ML-r²SCAN gives Al₂CrTa [Fm-3m, No. 225] an E_form of -0.10 eV per atom.
ML-r²SCAN predicts that the amorphous HfO₂/crystalline Ti₃TaC₄ interface, with 7 O/nm² at the interface (remark: a learned potential made the glass; this method failed a lab check) has an effective gate work function φm,eff of 3.78 eV.
ML-r²SCAN gives the (10-17) surface of AgIn2P [R-3m] an electron work function of 4.05 eV.
ML-r²SCAN gives the amorphous HfO₂/Pb₃Ba interface (remark: a learned potential made the glass) a work of separation with slabs frozen at the interface geometry of 1.45 J/m2.
ML-HSE06, on the structure from r²SCAN predicts that NaO₁₄Rb₂V₅ [P31m, No. 157] has an ε∞ (HSE06) of 3.66.
ML-r²SCAN+rVV10 with HSE06 band edges gives P63/mmc MgMoN2(10-10) on Pnma YCrO3(110) a valence band discontinuity ΔEv (positive if higher in the film) of 3.14 eV.
ML-DD-RSH-CAM predicts that a Ge(As) center in chalcopyrite As₂BeGe (remark: further charges may be stable) has a (+1/0) charge transition level above the VBM of 0.01 eV.
ML-r²SCAN+rVV10 with HSE06 band edges predicts that CuZn(110) on NaTaO3(120) (orthorhombic perovskite structure) has an n-SBH of 0.13 eV.
ML-r²SCAN+rVV10 predicts that H₃₀N₂₆O₁₀ [C222₁, No. 20] has an effective mass of electrons of 10.4 m_e.
ML-r²SCAN predicts that Na₂NiS₂(100) [Cmc2₁, No. 36] (from the bulk band edges) has an ionization energy of 4.39 eV.
ML-r²SCAN+rVV10 predicts that a-SiCaBOx (Si:Ca:B = 73:23:4) (remark: a learned potential made the glass) has a Young modulus of 63 GPa.
ML-r²SCAN+rVV10 with HSE06 band edges gives a Hf(Be) center in BeCsSe₃Tb [Cmcm, No. 63] (remark: further charges may be stable; 4f levels left out) a (0/−1) charge transition level above the VBM of 2.80 eV.
ML-HSE06 + SOC predicts that the AlSb/Ga₀.₆₂₅In₀.₃₇₅As interface, pseudomorphic on ZnS(001) (remark: this method failed a lab check) has a valence band discontinuity ΔEv (positive if higher in the first layer) of 0.56 eV.
ML-r²SCAN+rVV10 predicts that a-Si-Mg-Y-O-N (cation ratio Si:Mg:Y = 76:20:4, N/(N+O) = 0.39) (remark: a learned potential made the glass) has a density (d) of 2.89 g cm⁻³.
ML-HSE06 predicts that La₆O₁₂Re [I4, No. 79] has an estimated band gap of 1.93 eV.
ML-r²SCAN with HSE06's shift predicts that a-La–Sb–Se–S (22 at.% La, 19 at.% Sb, 54 at.% Se and 5 at.% S) (remark: a learned potential made the glass; this method failed a lab check) has an estimated Tauc gap of 1.78 eV.
an ML model of the study of a defect (r²SCAN, against HSE06's band edges) predicts that a Hᵢ center in As₄Cd₂Ge [Pnma, No. 62] (remark: further charges may be stable) has a defect formation energy at mid-gap under the most favorable growth conditions of 1.42 eV.
ML-r²SCAN predicts that a-Pb–Sn–Si–Te (9 at.% Pb, 6 at.% Sn, 13 at.% Si and 72 at.% Te) (remark: a learned potential made the glass) has a DC dielectric constant of 27.0.
ML-r²SCAN+rVV10 with HSE06 band edges gives the KCl(100)/rhombohedral Al₂O₃(0001) interface a valence band discontinuity ΔEv (positive if higher in the film) of -0.37 eV.
ML-r²SCAN gives Lu₂PdSi₃(0001) [P6₃/mmc, No. 194] an electron work function of 2.92 eV.
ML-HSE06 gives Ga vacancy in Ga4Se3S [P63mc] (remark: further charges may be stable) a (+1/0) charge transition level above the VBM of 0.01 eV.
ML-r²SCAN gives a-LaSiAlOx (La:Si:Al = 64:33:3) (remark: a learned potential made the glass) a ΔEf of -3.47 eV per atom.
ML-r²SCAN+rVV10 with HSE06 band edges predicts that Fm-3m MgO(100) on Pmn21 Ag3PS4(100) has a valence band discontinuity ΔEv (positive if higher in the film) of -0.68 eV.
ML-r²SCANh predicts that C₂CdN₄Zn [I-42d, No. 122] has an E_form of -0.07 eV per atom.
ML-r²SCAN with HSE06 band edges predicts that Nb3Sn on H-terminated diamond(111) (remark: this method failed a lab check) has an n-SBH of 4.87 eV.
ML-r²SCAN+rVV10 predicts that amorphous La–Li–Sb alloy (57 at.% La, 29 at.% Li and 14 at.% Sb) (remark: a learned potential made the glass) has an energy of formation of -0.35 eV per atom.
ML-HSE06 predicts that CdMgO₄Ta(001) [Pmma, No. 51] (from the bulk band edges) has an ionization energy of 4.42 eV.
ML-r²SCAN gives La2Ta2Al2Ni3Au [Cm] an E_form of -0.42 eV per atom.
ML-r²SCAN gives Cu₁₂K₃RbSe₈ [R-3m, No. 166] an estimated band gap of 1.38 eV.
ML-r²SCAN predicts that Ir₆LaSn₄ [P-4m2, No. 115] has a ħω_p of 2.67 eV.
ML-r²SCAN+rVV10 predicts that Sc8Si6RuRh3 [C2/m] has an estimated band gap of 0.00 eV.
ML-r²SCAN predicts that amorphous Sb70Ti30 oxynitride with 13% N (remark: a learned potential made the glass) has an estimated E_gap (incl. tail states) of 2.22 eV.